# Properties predicted by machine learning for real and hypothetical materials

Hf2ON2 (space group P1) by ML-r²SCAN shifted to the HSE06 gap -> predicted energy difference ΔE (absorption onset minus band gap) 0.34 eV
tetragonal Na2ZnSnO4 (space group I-4) by ML-r²SCAN+rVV10 shifted to the HSE06 gap -> predicted energy difference ΔE (absorption onset minus band gap) 0.01 eV
TlAuF6 (space group R-3m) by ML-r²SCAN shifted to the HSE06 gap -> predicted energy difference ΔE (absorption onset minus band gap) 0.32 eV
triclinic In26H24CuF2Bi4O8 (space group P-1) by ML-r²SCAN+rVV10 shifted to the HSE06 gap -> predicted energy difference ΔE (absorption onset minus band gap) 0.36 eV
monoclinic C4H7O2N (space group P21) by ML-r²SCAN+rVV10 shifted to the HSE06 gap -> predicted energy difference ΔE (absorption onset minus band gap) 0.14 eV
rhombohedral NaUSe2 (space group R-3m) by ML-r²SCAN+rVV10 shifted to the HSE06 gap -> predicted energy difference ΔE (absorption onset minus band gap) 0.09 eV
SrTiN2 (space group C2/c) by ML-r²SCAN shifted to the HSE06 gap -> predicted energy difference ΔE (absorption onset minus band gap) 0.16 eV
trigonal LiInSiF6 (space group P312) by ML-r²SCAN shifted to the HSE06 gap -> predicted energy difference ΔE (absorption onset minus band gap) 0.17 eV
cubic SrPd3Ti4O12 (space group Im-3) by ML-r²SCAN shifted to the HSE06 gap -> predicted energy difference ΔE (absorption onset minus band gap) 0.14 eV
CsKSe (space group P4/nmm) by ML-r²SCAN+rVV10 shifted to the HSE06 gap -> predicted energy difference ΔE (absorption onset minus band gap) 0.20 eV
tetragonal CsTcF8 (space group P4/nmm) by ML-r²SCAN shifted to the HSE06 gap -> predicted energy difference ΔE (absorption onset minus band gap) 0.17 eV
Na3In3NiO8 (space group R-3m) by ML-r²SCAN shifted to the HSE06 gap -> predicted energy difference ΔE (absorption onset minus band gap) 0.43 eV
tetragonal Cs2NiF5 (space group P4/mmm) by ML-r²SCAN+U shifted to the HSE06 gap -> predicted energy difference ΔE (absorption onset minus band gap) 0.85 eV
C7H11ClIrN2O (space group P-1) by ML-r²SCAN+rVV10 shifted to the HSE06 gap -> predicted energy difference ΔE (absorption onset minus band gap) 0.04 eV
orthorhombic C2H8MgCl2N4S2 (space group Pmn21) by ML-r²SCAN+rVV10 shifted to the HSE06 gap -> predicted energy difference ΔE (absorption onset minus band gap) 0.13 eV
triclinic FrPbCrCl6 (space group P1) by ML-r²SCAN+U+rVV10 shifted to the HSE06 gap -> predicted energy difference ΔE (absorption onset minus band gap) 0.11 eV
ZnAsI (space group Cmcm) by ML-r²SCAN+rVV10 shifted to the HSE06 gap -> predicted energy difference ΔE (absorption onset minus band gap) 0.51 eV
monoclinic Ca2CoVO6 (space group P21/m) by ML-r²SCAN+U shifted to the HSE06 gap -> predicted energy difference ΔE (absorption onset minus band gap) 0.12 eV
Rb2SrZn2Se4 (space group C2/m) by ML-r²SCAN+rVV10 shifted to the HSE06 gap -> predicted energy difference ΔE (absorption onset minus band gap) 0.15 eV
monoclinic Zr5Mo2O12 (space group C2) by ML-r²SCAN+U shifted to the HSE06 gap -> predicted energy difference ΔE (absorption onset minus band gap) 0.14 eV
Cs6NbSb4 (space group Aem2) by ML-r²SCAN+rVV10 shifted to the HSE06 gap -> predicted energy difference ΔE (absorption onset minus band gap) 0.17 eV
tetragonal Na2CaBr4 (space group I4/mmm) by ML-r²SCAN+rVV10 shifted to the HSE06 gap -> predicted energy difference ΔE (absorption onset minus band gap) 0.10 eV
rhombohedral LaBi16Sc15O48 (space group R3) by ML-r²SCAN shifted to the HSE06 gap -> predicted energy difference ΔE (absorption onset minus band gap) 0.18 eV
RuK2S4 (space group P-1) by ML-r²SCAN shifted to the HSE06 gap -> predicted energy difference ΔE (absorption onset minus band gap) 0.10 eV